Formula, Functional, Remark, Work of separation [J/m²]
Cu3Au(111)–CaWO4(001) interface, ML-r2SCAN+rVV10, this method failed a lab check, 0.49
Cd(0001)–baddeleyite-type HfO2(001) interface, ML-r2SCAN+rVV10, this method failed a lab check, 0.58
TiN(001)–polar orthorhombic hafnia-type HfO2(210) interface, ML-r2SCAN+rVV10, this method failed a lab check, 1.27
Rh(001) on KMgF3(110) (cubic perovskite structure), ML-r2SCAN+rVV10, this method failed a lab check, 0.70
CuAu(101)–CoSi2(111) interface, ML-r2SCAN+rVV10, this method failed a lab check, 2.78
Au(111) on VN(110) (rock salt structure), ML-r2SCAN+rVV10, this method failed a lab check, 2.17
CuPd(110)–B-terminated ScB2(11−21) interface, ML-r2SCAN+rVV10, this method failed a lab check, 3.92
Sb(0001)–MoB2(01−12) interface, ML-r2SCAN+rVV10, this method failed a lab check, 1.62
Ta(110) on SnO2(110) (rutile structure), ML-r2SCAN+rVV10, this method failed a lab check, 3.52
Zn(0001) on SiO2(0001) (quartz structure), ML-r2SCAN+rVV10, this method failed a lab check, 0.27
Cr(110)–YOF(0001) interface, ML-r2SCAN+rVV10, this method failed a lab check, 0.63
Ca(111)–corundum-type Al2O3(0001) interface, ML-r2SCAN+rVV10, this method failed a lab check, 1.61
RuAl(110)–TiO2-terminated BaTiO3(001) interface, ML-r2SCAN+rVV10, this method failed a lab check, 1.97
CoAl(110)–TiSi(210) interface, ML-r2SCAN+rVV10, this method failed a lab check, 3.29
CoAl(110)–ZnO(10−10) interface, ML-r2SCAN+rVV10, this method failed a lab check, 1.80
Pb(001) on TiO2(100) (rutile structure), ML-r2SCAN+rVV10, this method failed a lab check, 0.41
CoAl(110)–TiN(110) interface, ML-r2SCAN+rVV10, this method failed a lab check, 3.15
Ir(111)–YF3(010) interface, ML-r2SCAN+rVV10, this method failed a lab check, 0.44
Zn(0001)–Sr-terminated SrZrO3(101) interface, ML-r2SCAN+rVV10, this method failed a lab check, 0.88
CuAu(101) on Ga2O3(01−12) (corundum structure), ML-r2SCAN+rVV10, this method failed a lab check, 1.24
Tl(0001)–SrF2(110) interface, ML-r2SCAN+rVV10, this method failed a lab check, 0.34
Os(0001) on ScPO4(100) (zircon structure), ML-r2SCAN+rVV10, this method failed a lab check, 0.86
Ba(110)–Al-terminated Ti3AlC2(0001) interface, ML-r2SCAN+rVV10, this method failed a lab check, 1.48
Ba(110) on Ga2O3(0001) (corundum structure), ML-r2SCAN+rVV10, this method failed a lab check, 2.01
TiAl(101)–α-cristobalite-type SiO2(101) interface, ML-r2SCAN+rVV10, this method failed a lab check, 0.28
Ni(111)–WSi2(001) interface, ML-r2SCAN+rVV10, this method failed a lab check, 4.48
NiAl(110)–Ta2Si(101) interface, ML-r2SCAN+rVV10, this method failed a lab check, 3.65
Ga(010)–CaF2(111) interface, ML-r2SCAN+rVV10, this method failed a lab check, 0.26
In(101)–B-terminated HfB2(0001) interface, ML-r2SCAN+rVV10, this method failed a lab check, 2.44
Pb(111)–Sr-terminated SrHfO3(010) interface, ML-r2SCAN+rVV10, this method failed a lab check, 0.54
Ir(111)–OsO2(101) interface, ML-r2SCAN+rVV10, this method failed a lab check, 2.48
Pd(111)–RuO2(110) interface, ML-r2SCAN+rVV10, this method failed a lab check, 1.88